amorphous Al54As46 oxynitride with 26% N was studied in ML-r²SCAN (remark: a learned potential made the glass), where its formation energy equals -2.1 eV/atom.
CsCoCrF6 [C2/m, No. 12] was studied in ML-r²SCAN+U, where its bulk modulus equals 52 GPa.
Mg3Al7 (1 1 5) [P-4m2, No. 115] was studied in ML-r²SCAN, where its adsorption energy of O by r2SCAN equals -2.1 eV.
Germanium dissolved at low concentration in fcc rhodium was studied in ML-r²SCAN, where its heat of solution from its element equals -0.8 eV.
Within ML-r²SCAN+rVV10, the Hf(10-10)–1L-ZrSe2 interface is found to have a unrelaxed work of separation of 2.4 J/m².
Na2AgNiF6 [P21/c, No. 14] was studied in ML-HSE, where its electronic permittivity equals 2.8.
RbLaMnWO6 [Cc] was studied in ML-HSE, where its energy of formation equals -2.5 eV/atom.
chromium phosphate (CrPO4) [Cmcm, No. 63] was studied in ML-r²SCAN+U (remark: without LO-TO splitting), where its top optical phonon equals 1170 cm-1.
Within ML-r²SCAN, Te2Pd(PO3)4 [P21/c, No. 14] is found to have a static permittivity of 7.
Te2O5(001) with a cubic CdSe(111)A overlayer was studied in ML-r²SCAN+rVV10 with HSE06 band edges, where its valence offset (film less substrate) equals 2.2 eV.
ordered AlSb0.75As0.25 (1 0 2) [I-42m, No. 121] was studied in ML-r²SCAN, where its ionization energy equals 5.3 eV.
Within ML-r²SCAN+rVV10, Rb2PtS2(011)/SnO2(100) (remark: this method failed a lab check) is found to have a work of separation of 0.6 J/m².
H_i in HgCd2Te2Se [Cmc21, No. 36] was studied in ML-r²SCAN+rVV10 with HSE06 band edges (remark: further charges may be stable), where its transition level above valence band (+1/0) equals 1.0 eV.
N on O's site in Li4UO5 [I4/m] was studied in ML-DD-RSH-CAM (remark: further charges may be stable), where its transition level above valence band (0/-1) equals 2.8 eV.
CrRh2Ir [P4/mmm, No. 123] was studied in ML-r²SCAN, where its shear modulus equals 167 GPa.
Within ML-r²SCAN with HSE06 band edges, PdCu3 deposited on BAs(001) (remark: this method failed a lab check) is found to have an electron barrier of 1.4 eV.